Na<sub>2</sub>ThPuF<sub>8</sub> in I-4m2
functional: ML-r2SCAN meta-GGA
interband ε2 (3 eV): 0.19

Y<sub>2</sub>Cu<sub>2</sub>Ga<sub>3</sub> in P2/m
functional: ML-r2SCAN meta-GGA
permittivity at 633 nm (ε1): -4

Ca7In3 in Immm
functional: ML-r2SCAN meta-GGA
states at Fermi level: 0.46 per eV per atom

CaTi<sub>8</sub>Tl<sub>3</sub>Cu<sub>2</sub>S<sub>20</sub> in P6/m
functional: ML-r2SCAN meta-GGA
interband ε2 (3 eV): 6.2